# Properties predicted by machine learning for materials that may not exist (not calculations)

amorphous Mo75Ca25 oxide by ML-r2SCAN+rVV10 (remark: a learned potential made the glass) → formation energy -2.53 eV/atom
a-Sb23Te77 by ML-r2SCAN+rVV10 (remark: a learned potential made the glass) → formation energy 0.05 eV/atom
a-Se11Si14Te75 by ML-r2SCAN+rVV10 (remark: a learned potential made the glass) → formation energy 0.02 eV/atom
a-Te0.57Si0.43O2 by ML-r2SCAN+rVV10 (remark: a learned potential made the glass) → formation energy -1.86 eV/atom
amorphous Si62Al33B5 oxynitride with 17% N by ML-r2SCAN+rVV10 (remark: a learned potential made the glass) → formation energy -2.63 eV/atom
a-Sb43Si19Te38 by ML-r2SCAN+rVV10 (remark: a learned potential made the glass) → formation energy 0.08 eV/atom
a-Sr0.57Zr0.25Si0.18O1.43 by ML-r2SCAN+rVV10 (remark: a learned potential made the glass) → formation energy -3.35 eV/atom
a-Sn0.7W0.16Ge0.14O2.16 by ML-r2SCAN+rVV10 (remark: a learned potential made the glass) → formation energy -1.79 eV/atom
a-Fe8N16Ta76 by ML-r2SCAN meta-GGA (remark: a learned potential made the glass) → formation energy -0.22 eV/atom
a-Al0.51Zn0.32Ca0.17O1.255 by ML-r2SCAN+rVV10 (remark: a learned potential made the glass) → formation energy -2.77 eV/atom
a-Zr0.61Si0.23Ti0.16O2 by ML-r2SCAN+rVV10 (remark: a learned potential made the glass) → formation energy -3.43 eV/atom
a-In0.94Zn0.04Al0.02O1.48 by ML-r2SCAN+rVV10 (remark: a learned potential made the glass) → formation energy -1.80 eV/atom
a-As9Se19Si42Te30 by ML-r2SCAN+rVV10 (remark: a learned potential made the glass) → formation energy -0.06 eV/atom
amorphous Si59Te25La16 oxide by ML-r2SCAN+rVV10 (remark: a learned potential made the glass) → formation energy -2.61 eV/atom
a-Ge29Hf38Sb33 by ML-r2SCAN+rVV10 (remark: a learned potential made the glass) → formation energy -0.31 eV/atom
a-Zn0.41Ti0.3Mg0.16Sc0.13O1.365 by ML-r2SCAN+rVV10 (remark: a learned potential made the glass) → formation energy -2.74 eV/atom